crystal & space group & method & hydrostatic bulk modulus [GPa] \\
\hline
YAu & Pm-3m, #221 & ML-DFT (r2SCAN) & 96 \\
CaNiAs2O7 & P-1 & ML-DFT (r2SCAN) & 83 \\
SrCa2MgF8 & P2/m, #10 & ML-DFT (r2SCAN) & 77 \\
Cr4H14MnN8O6 & P-1, #2 & ML-r²SCAN+rVV10 & 43 \\
Sn4AsSe7 & Cm, #8 & ML-r²SCAN+rVV10 & 33 \\
HgCdVO4 & C2/c & ML-DFT (r2SCAN) & 70 \\
BaSrCa4V2F16 & P2 & ML-r²SCAN+U & 72 \\
LiNb2 & P2_1/c, #14 & ML-DFT (r2SCAN) & 78 \\
Hf5TiZn4 & P4/mmm, #123 & ML-DFT (r2SCAN) & 119 \\
Zr4Co3TePd5 & P2_1/c, #14 & ML-DFT (r2SCAN) & 148 \\
AgCu2Sc3S6 & P31m, #157 & ML-DFT (r2SCAN) & 80 \\
La4GeSbHf2 & P2/m, #10 & ML-r²SCAN+rVV10 & 57 \\
Ca2CuGeS5 & Cmc21 & ML-DFT (r2SCAN) & 41 \\
Y3BeCrS7 & P6_3, #173 & ML-DFT (r2SCAN) & 62 \\
AsV4Ti8 & F-43m, #216 & ML-r²SCAN+rVV10 & 121 \\
VIrP & Pnma & ML-DFT (r2SCAN) & 217 \\
Ag(NIn3)2 & C2/c, #15 & ML-r²SCAN+rVV10 & 58 \\
Li2BaAsP & I4mm, #107 & ML-r²SCAN+rVV10 & 42 \\
Mg2Pd3Zn & R-3m, #166 & ML-DFT (r2SCAN) & 113 \\
Y4AsPTe2 & P2/m, #10 & ML-r²SCAN+rVV10 & 77 \\
Sc5Pt4Cu & P4/mmm, #123 & ML-DFT (r2SCAN) & 139 \\
La4Lu5Al5Ni8 & P-6c2, #188 & ML-DFT (r2SCAN) & 82 \\
Zr3MoCa2 & Cmmm, #65 & ML-DFT (r2SCAN) & 49 \\
SrYZnSn2 & I-4m2 & ML-DFT (r2SCAN) & 48 \\
Y2CoInC & P4/mmm, #123 & ML-DFT (r2SCAN) & 94 \\
Na2Al2SiSb3Se9 & Cm, #8 & ML-DFT (r2SCAN) & 24 \\
Sr2Pd3YSb4 & P-4m2 & ML-DFT (r2SCAN) & 70 \\
Sc2Pd3Ag3 & Pmmm & ML-DFT (r2SCAN) & 124 \\
Sr2RhGe2 & C2/m, #12 & ML-DFT (r2SCAN) & 47 \\
V4GeC2Sb & R3m, #160 & ML-DFT (r2SCAN) & 168 \\
Ca2ScZrBi4 & P2/m, #10 & ML-r²SCAN+rVV10 & 51 \\
YSbSe4 & P-1, #2 & ML-r²SCAN+rVV10 & 22 \\